Learned estimates of DFT results for materials that may not exist (not simulated directly)

When a-Si0.57Sr0.43O1.57 is calculated with ML-DFT-r2SCAN (remark: a learned potential made the glass), the predicted electronic band gap taking tail states into account is 4.28 eV.
When the (100) surface of NaAg3O4 in Pm-3n is calculated with ML-RPBE, the H adsorption energy (RPBE) is -1.36 eV.
We ran ML-DFT-r2SCAN on Hf3TaAl6Ru2 in P222 and found that its free-carrier plasma frequency is 2.53 eV.
We ran ML-r2SCAN+rVV10 on a-Te-Ge-Sb (30 at.% Ge and 10 at.% Sb, balance Te) (remark: a learned potential made the glass) and found that its formation energy per atom is 0.05 eV/atom.
We ran ML-DFT-HSE06 on LiCuPO4 in I-4 and found that its predicted electronic band gap is 3.74 eV.
When a-Si0.7Li0.23P0.07O1.69 is calculated with ML-DFT-r2SCAN (remark: a learned potential made the glass), the total dielectric constant (electronic + ionic) is 4.81.
When a-P0.37Si0.29Zr0.18W0.16O2.34 is calculated with ML-DFT-r2SCAN (remark: a learned potential made the glass), the total dielectric constant (electronic + ionic) is 6.77.
We ran ML-r2SCAN+rVV10 on Ba2AsSe5 in Cm and found that its formation energy per atom is -1.22 eV/atom.
When CoLa in P63/mmc is calculated with ML-DFT-r2SCAN, the elastic shear modulus is 17.2 GPa.
When interstitial Li in Hf3N4 in I-43d is calculated with ML-DFT-HSE06 (remark: further charges may be stable), the charge-state transition level (1+/0) referenced to the VBM is 1.98 eV.
We ran ML-r2SCAN+rVV10 on amorphous Ti77La17Al6 oxynitride with 48% N (remark: a learned potential made the glass) and found that its formation energy per atom is -2.51 eV/atom.
When a dilute Pt solute in Mg in Im-3m is calculated with ML-DFT-r2SCAN, the E_sol relative to the pure solute element is -1.85 eV.
We ran ML-DFT-r2SCAN on CaMnSe2 in R-3m (T = 300 K) and found that its lattice thermal conductivity κl in the absence of isotopic disorder is 2.70 W/mK.
We ran ML-r2SCAN+rVV10 on Ti2SbAsAu2Se9 in P63mc (remark: without LO-TO splitting) and found that its highest optical phonon frequency at Γ is 311 cm^-1.
We ran ML-DFT-r2SCAN on Ca3Ga3NbMo2O14(10-10) surface in P321 and found that its surface energy γ is 1.03 J/m².
When amorphous Al86B14 oxide is calculated with ML-r2SCAN with HSE06's shift (remark: a learned potential made the glass; this method failed a lab check), the predicted Tauc optical gap is 5.81 eV.
We ran ML-DFT-r2SCAN on Sr5Ag2Ga(110) surface in I4/mcm and found that its WF is 2.57 eV.
When Se on Y's site in Y6SeO12 in R-3 is calculated with ML-DFT-HSE06 (remark: further charges may be stable), the charge-state transition level (0/1-) referenced to the VBM is 2.73 eV.
We ran ML-DFT-HSE06 on an Y-for-Sr substitution (Y_Sr) in Sr6Sb2AsP in P21/c (remark: further charges may be stable) and found that its charge-state transition level (1+/0) referenced to the VBM is 1.53 eV.
When amorphous Y44Al30Si26 oxide is calculated with ML-DFT-HSE06 (remark: a learned potential made the glass), the predicted electronic band gap taking tail states into account is 5.50 eV.
We ran ML-r2SCAN with HSE06 band edges on N on O's site in BaZrO3 in I4/mcm (remark: further charges may be stable) and found that its charge-state transition level (0/1-) referenced to the VBM is 1.87 eV.
We ran ML-r2SCAN with HSE06 band edges on a Dy-for-Cd substitution (Dy_Cd) in Cu2CdSnS4 in I-42m (remark: further charges may be stable; 4f levels left out) and found that its charge-state transition level (1+/0) referenced to the VBM is 1.06 eV.
When a-Si0.65Zr0.21Ba0.14O1.86 is calculated with ML-DFT-r2SCAN (remark: a learned potential made the glass), the total dielectric constant (electronic + ionic) is 8.0.
When the interface of SiGe (Ge fraction 0.34375) with GaAs0.0625P0.4375Sb0.5 on a (110) Si0.25Ge0.75 substrate is calculated with ML-HSE06 with spin–orbit coupling (remark: this method failed a lab check), the valence band lineup (Si0.65625Ge0.34375 measured from GaAs0.0625P0.4375Sb0.5) is -0.40 eV.